Estimates, from a fitted model

Columns: ML-estimated E_g [eV]; ML-estimated Debye temperature [kelvins]; ML-estimated bulk modulus K [GPa]; ML-estimated volume per atom [Å³]
Y$_{0.5}$La$_{0.5}$AgZrS$_{4}$ = 1.68, 250, 70, 22.9
AsBaRbS$_{4}$ = 2.93, 180, 20.7, 28.8
Ag$_{2}$Ge$_{2}$Se$_{8}$Sr$_{3}$ = 1.93, 210, 41.9, 26.0
MgAu$_{2}$Te$_{1.9}$Sb$_{0.1}$ = 0.72, 150, 54, 24.8
BaLa$_{2}$MgO$_{5}$ = 4.97, 390, 111, 15.28
La$_{4}$O$_{4}$Te$_{3}$ = 1.52, 250, 69, 23.1
MgO$_{2}$Sn = 2.61, 360, 61, 15.18
Ga$_{5}$Mg$_{4}$RbS$_{12}$ = 3.40, 290, 40.3, 22.2
FeHg$_{6}$K$_{4}$Te$_{9}$ = 0.91, 120, 23.9, 33.5
CuGa$_{0.98}$Cr$_{0.02}$S$_{2}$ = 2.42, 350, 92, 18.81
F$_{10}$NReS = 3.52, 160, 11.0, 15.07
LiGaS$_{0.15}$O$_{1.85}$ = 4.88, 520, 86, 11.57
Se$_{3}$Sr = 1.55, 220, 37.0, 26.2
Y$_{0.59}$Ga$_{0.41}$P = 1.19, 370, 79, 21.3
BaLa2Se0.04S3.96 = 2.82, 260, 61, 25.9
B2IClO2 = 5.12, 190, 11.9, 22.2
NiO$_{6}$P$_{2}$ = 5.00, 560, 81, 11.40
Ag$_{3}$SeBr$_{0.95}$Cl$_{0.05}$ = 0.91, 140, 43.7, 22.9
As$_{2}$CuSe (P4/nmm, #129) = 1.15, 240, 50.0, 21.4
Ba$_{0.85}$Ca$_{0.15}$S = 3.61, 250, 48.7, 30.9
Dy$_{2}$K$_{2}$O$_{10}$Si$_{3}$ = 6.35, 440, 75, 14.34
Zn$_{0.95}$Cd$_{0.05}$Te = 2.23, 220, 49.5, 28.3
LaMg$_{2}$N$_{4}$Nb = 2.69, 470, 121, 13.99